1. Ag3Mg2AsO6 (P3112): ML-HSE06 hybrid DFT predicted bandgap energy 2.17 eV
2. orthorhombic BeMgO₂(100) surface (Pna2₁): ML-r2SCAN meta-GGA γ_surf 1.30 J/m^2